A fitted model's guesses for possibly hypothetical materials (not calculations)

Calculations on amorphous Sb14Te50Ga36 with ML-r2SCAN with HSE06's shift (remark: a learned potential made the glass; this method failed a lab check) yield an estimated E$_{Tauc}$ of 0.88 eV.

Calculations on GeO$_{2}$-Li$_{2}$O-TiO$_{2}$-Bi$_{2}$O$_{3}$ glass (12.6 mol% TiO$_{2}$, 12.1 mol% Li$_{2}$O and 2.9 mol% Bi$_{2}$O$_{3}$, balance GeO$_{2}$) with ML-r2SCAN with HSE06's shift (remark: a learned potential made the glass; this method failed a lab check) yield an estimated E$_{Tauc}$ of 4.57 eV.

Calculations on amorphous Ge52S15Se33 with ML-r2SCAN with HSE06's shift (remark: a learned potential made the glass; this method failed a lab check) yield an estimated E$_{Tauc}$ of 0.77 eV.

Calculations on Al$_{2}$O$_{3}$-Ta$_{2}$O$_{5}$-PbO glass (29.7 mol% Al$_{2}$O$_{3}$ and 26.6 mol% Ta$_{2}$O$_{5}$, balance PbO) with ML-r2SCAN with HSE06's shift (remark: a learned potential made the glass; this method failed a lab check) yield an estimated E$_{Tauc}$ of 4.26 eV.